Rough figures, taken from calculations and perturbed at random

We ran approximate HSE06 on one Sb atom in place of a host Ge atom paired with Sb occupying one Ge site at nearest-neighbour distance in germanium and found that its +2/0 level, VBM-referenced is 0.92 eV.
We ran approximate HSE06 on zinc in place of one yttrium atom in C-type Y2O3 (remark: the host may rearrange around Zn_Y(+1)) and found that its +1/0 charge-state transition energy above the VBM is 0.5 eV.
When scandium on the hafnium site in monoclinic HfO2 (space group P21/c) is calculated with approximate HSE06, the transition level for 0/-1 relative to the VBM is 0.79 eV.
We ran approximate HSE06 on a complex of substitutional Be on the In sublattice and N on the P site in zinc-blende InP (space group F-43m) and found that its ε(+2/-1) − E_V is 0.61 eV.
We ran approximate HSE06 on substitutional Si on the Zr sublattice beside substitutional Ga on the Zr sublattice in monoclinic ZrO2 (space group P21/c) (remark: some electrons of Ga_Zr–Si_Zr(-3) may be the host's own; the host may rearrange around Ga_Zr–Si_Zr(-3)) and found that its ε(-1/-3) referenced to the valence band edge is 5.23 eV.
When a Mg atom occupying a Si site in β-Si3N4 is calculated with approximate HSE06, the ε(-1/-2) above the valence band maximum is 1.67 eV.
When B occupying one Si site as a nearest neighbour of an empty Si lattice site in 4H-SiC (space group P63mc) is calculated with approximate HSE06 (remark: B_Si–v_Si can rearrange into a lower defect), the location of ε(-2/-3) above the valence band edge is 3.29 eV.
When the Cd-on-Ga substitution next to the C-on-Ga substitution in alpha-GaN is calculated with approximate HSE06, the +1/0 thermodynamic level (from VBM) is 0.9 eV.